At the ML-r2SCAN level, YErFe2O6 (space group Pnma) shows a formation energy from the elements of -2.84 eV/atom.

According to ML-r²SCAN+rVV10 with HSE06 band edges, the point defect F_S in Y2S9 (space group P-1) (at the allowed chemical potentials that minimize its formation energy) (remark: further charges may be stable) has an energy of defect formation with the Fermi level at the gap centre of 0.72 eV.